Pt6InGa5(21-30) slab [P6/mmm] by ML-r2SCAN meta-GGA -> surface energy per unit area 1.27 J m-2
film of In(101) on corundum-structured Al2O3(11−20) by ML-r2SCAN+rVV10 (remark: this method failed a lab check) -> interfacial work of separation 0.57 J m-2
CrGa5 [P-62m] by ML-r2SCAN meta-GGA -> predicted band gap 0.00 eV
amorphous Al0.8Be0.2O0.85N0.37 on GaN by ML-r2SCAN with hybrid band edges (remark: a learned potential made the glass; this method failed a lab check) -> CBM of the insulator relative to the semiconductor 2.12 eV
Sc4NCl6 [Pbam] by ML-r2SCAN+rVV10 -> G 27.7 GPa
VFeHf4 [P6222] by ML-r2SCAN meta-GGA -> bulk modulus B0 116 GPa
a-Ta0.61Zr0.39 by ML-r2SCAN meta-GGA (remark: a learned potential made the glass) -> energy of formation ΔEf 0.19 eV atom⁻¹
Cs2BaNb12Ni3 [Pmma] by ML-r2SCAN meta-GGA -> predicted band gap 0.00 eV